Approximate values: calculated results with some random noise added.

Note that the approximate HSE06 segregation energy (from the interior of In0.5Ga0.5As) for substitutional S on the As site at the In₀.₅Al₀.₅As/In₀.₅Ga₀.₅As(001) interface (at a coverage of 1.44 × 10¹⁴ atoms cm⁻²) is about -0.04 eV.
The approximate r2SCAN result for the lowest energy found relative to the nearest pair (charge 0, 3.62 Å apart) of a defect pair of nitrogen replacing oxygen and arsenic replacing silicon in α-quartz silicon dioxide (P3₂21) is 2.0 eV.
The approximate r2SCAN data give the segregation energy per defect for a Σ13(510) Mo grain boundary with C at interstitial site 1 and C substituted at the tight site as about -1.65 eV.
Question: For PtTeSe on Cu2WS4, what is the electron barrier from the lower sheet into the upper in approximate r2SCAN+rVV10 with HSE06 band edges? Answer: -0.84 eV.
Going by approximate r2SCAN, the segregation energy (from the interior of Si0.5Ge0.5) for Al_Ge or Al_Si at the Si₀.₅Ge₀.₅/Ge(001) heterointerface (at a coverage of 0.78 × 10¹⁴ atoms cm⁻²) (remark: the alloy is an ordered stand-in) should be about -0.27 eV.
The approximate r2SCAN lowest energy found relative to the nearest pair (charge 0, 4.22 Å apart) for a defect pair of nitrogen replacing oxygen and hafnium replacing yttrium in cubic yttrium(III) oxide (Ia-3) is about 0.36 eV.
For C for Ge in plane 2 (site 2, with 4 Ge as neighbours) at a contact of amorphous Ti0.50Ge0.50 on Ge, sample 1, the segregation energy from the bulk at the approximate r2SCAN (VASP, relaxed) level of theory is -0.19 eV.
Based on approximate HSE06, the metastable transition level above valence band (-3/-4) for F on O's site next to Si on Hf's site in HfZrO4 (Pc, an ordered alloy) (remark: some electrons of F_O–Si_Hf(-3) may be the host's own) is estimated at 4.77 eV.
Entry for P-3m1 CaZn2P2(0001) on Amm2 BaTiO3(100): approximate r2SCAN+rVV10 with HSE06 band edges conduction offset (film less substrate) = 1.21 eV.
For a system consisting of monoclinic ScTaO₄(010) with a rhombohedral AlF₃(01-12) overlayer, the approximate r2SCAN+rVV10 with HSE06 band edges valence offset (film less substrate) is about -3.2 eV.
Turning to a MoₓW₁₋ₓSe₂ (x = 0.75)/WSSe heterobilayer (remark: this method failed a lab check: barrier for holes), the approximate r2SCAN+rVV10 with HSE06 band edges hole barrier from the lower sheet into the upper amounts to 0.39 eV.
The approximate r2SCAN functional places the segregation energy (from the interior of Si) for lead occupying germanium or silicon sites at the interface of silicon grown on (001)-oriented Si₀.₇₅Ge₀.₂₅ (at a coverage of 1.66 × 10¹⁴ atoms cm⁻²) (remark: the alloy is an ordered stand-in) at about 0.02 eV.
The approximate r2SCAN segregation energy (from the interior of Si0.75Ge0.25) for Cl_i at the Si₀.₇₅Ge₀.₂₅/Si(001) heterointerface (at a coverage of 0.84 × 10¹⁴ atoms cm⁻²) (remark: the alloy is an ordered stand-in) is about 0.04 eV.
With exchange and correlation described by approximate r2SCAN (VASP, on a learned potential's structure, cutoff ev: 450, mesh ang: 32, semicore: True), the segregation energy per defect for a (20-21) grain boundary in Ru with C for its roomy atom is about 0.99 eV.
Within approximate HSE06, the transition level below conduction band (-2/-3) for a defect pair of silicon replacing hafnium and fluorine replacing oxygen in ferroelectric orthorhombic hafnium dioxide (remark: some electrons of F_O–Si_Hf(-2) may be the host's own; some electrons of F_O–Si_Hf(-3) may be the host's own) comes to 0.5 eV.
Applied to a defect pair of sodium in an interstitial position and hafnium replacing silicon in alpha-quartz silicon dioxide (P3₂21), approximate HSE06 gives the binding energy (positive if they attract) (between neutral defects) as about 1.01 eV.
With exchange and correlation described by approximate HSE06, the migration barrier (within the (0 0 1) plane) for Fe migration by the interstitial mechanism in SnO (P4/nmm, tetragonal, charge +1, unpaired electrons: 3) is 0.34 eV.
